According to ML-r²SCAN+rVV10, triclinic C22H28Cl2N4O2PtS2 (space group P-1, #2) has an E_coh with spin-orbit coupling of 4.65 eV atom⁻¹.

At the ML-r2SCAN level, Rb2Cd2PoO6 (space group C2/m) shows an E_coh with spin-orbit coupling of 3.19 eV atom⁻¹.

According to ML-r²SCAN+rVV10, rhombohedral Rb4CaI6 (space group R-3c, #167) has an E_coh with spin-orbit coupling of 2.85 eV atom⁻¹.

According to ML-r2SCAN, triclinic Al22VNi9Pt3 (space group P-1, #2) has an E_coh with spin-orbit coupling of 4.58 eV atom⁻¹.

At the ML-r2SCAN level, tetragonal Rh2Pd2SbSn (space group P4mm, #99) shows an E_coh with spin-orbit coupling of 4.51 eV atom⁻¹.

According to ML-r2SCAN, Ca2RhCu3Ge4 (space group P-4m2) has an E_coh with spin-orbit coupling of 4.06 eV atom⁻¹.

At the ML-r2SCAN level, orthorhombic Sc2NbO5F (space group Pca21, #29) shows an E_coh with spin-orbit coupling of 6.81 eV atom⁻¹.

According to ML-r2SCAN, orthorhombic ZrCs2N4 (space group Cmcm, #63) has an E_coh with spin-orbit coupling of 4.38 eV atom⁻¹.

At the ML-r²SCAN+rVV10 level, monoclinic Bi2Nb4O13 (space group C2, #5) shows an E_coh with spin-orbit coupling of 6.04 eV atom⁻¹.

At the ML-r2SCAN level, tetragonal Mg5Ti2Sn (space group I4/mcm, #140) shows an E_coh with spin-orbit coupling of 2.63 eV atom⁻¹.

According to ML-r2SCAN, tetragonal Ru2IrGa (space group P4/mmm, #123) has an E_coh with spin-orbit coupling of 5.49 eV atom⁻¹.

At the ML-r2SCAN level, Co2PdCu (space group I4/mmm) shows an E_coh with spin-orbit coupling of 4.29 eV atom⁻¹.